Machine-learning estimates, not calculations

We ran ML-r²SCAN+rVV10 on Pmn21 TaIrTe4(001) on P63/mmc Mg(10-10) and found that its work of separation is 0.6 J/m^2.
When L12 ScRh₃ (100) grown on rhombohedral KLaO₂ (0001) is calculated with ML-r²SCAN+rVV10 (remark: this method failed a lab check: work of separation), the work of separation is 0.6 J/m^2.
We ran ML-r²SCAN+rVV10 on Ibam V6Si5(110) on C2/c Pd5B2(201) and found that its work of separation is 3.8 J/m^2.
We ran ML-r²SCAN+rVV10 on P6/mmm YCu5(11-21) on P4/mmm FePt(001) and found that its work of separation is 3.6 J/m^2.
When I4/mmm SrGa4(103) on I-43d Bi4Si3O12(110) is calculated with ML-r²SCAN+rVV10 (remark: this method failed a lab check: work of separation), the work of separation is 1 J/m^2.
We ran ML-r²SCAN+rVV10 on hexagonal close-packed Lu (101̄1) grown on cubic Sc₃InN (110) and found that its work of separation is 2.3 J/m^2.
When Re (0001)/NaF (110) is calculated with ML-r²SCAN+rVV10 (remark: this method failed a lab check: a work of adhesion's change between two substrates), the work of separation is 0.5 J/m^2.
When AlB2-type ThNi₂ (0001) grown on cubic LaCd (111) is calculated with ML-r²SCAN+rVV10, the work of separation is 3.2 J/m^2.